ML-r2SCAN meta-GGA predicts that the Cr–Cl antisite pair in ClCrHoO4 in Amm2 (charge: 0) has a swap energy ΔE_swap for two nearby atoms of 5.5 eV.